Estimates from a network trained on simulations for possibly hypothetical materials:

We ran ML-r2SCAN+rVV10 on P21/c La2SiO5(100) on Pm-3m SrTiO3(100) (remark: this method failed a lab check) and found that its work of separation is 1.5 J/m^2.
When orthorhombic Ag3PS4(100) covered by cubic InSb(110), fit 3 is calculated with ML-r2SCAN+rVV10 (remark: this method failed a lab check), the work of separation is 0.5 J/m^2.
We ran ML-r2SCAN+rVV10 on NaCl-type PaN(100) covered by cubic perovskite RbCaF3(100) (remark: this method failed a lab check) and found that its work of separation is 1.1 J/m^2.
When hexagonal K3P(0001) covered by tetragonal Fe2B(101), fit 2 is calculated with ML-r2SCAN+rVV10 (remark: this method failed a lab check), the work of separation is 1.0 J/m^2.